Calculated results with some random noise added

Within approximate HSE06, Zn at a site normally held by Ga paired with C at a site normally held by N at nearest-neighbour distance in wurtzite GaN is found to have a binding energy at E_F = mid-gap of -0.42 eV.
Within approximate HSE06, Cu on Ga's site next to N on As's site in zinc-blende GaAs is found to have an association energy for Cu_Ga(0) + N_As(0) → Cu_Ga–N_As(0) of -0.16 eV.
The B_Si-Si_Hf complex in hafnon (HfSiO4) was studied in approximate HSE06 (remark: the host may rearrange around B_Si–Si_Hf(+2)), where its binding energy (positive if they attract) (B_Si(+1) + Si_Hf(+1) → B_Si–Si_Hf(+2)) equals 1.42 eV.
Within approximate HSE06, one Li atom in an interstitial position directly beside Ga at a site normally held by Si in c-Si is found to have a binding energy (positive if they attract) (Fermi level at mid-gap) of 0.39 eV.